A fitted model's guesses for materials that may not exist (not first-principles results)

With ML-r²SCAN+rVV10, we obtain for Zr(0001) in contact with TiSi-ended Ti$_{5}$Si$_{3}$(10$\bar{1}$1) (remark: this method failed a lab check) an interfacial cleavage energy of 3.67 J/m^2.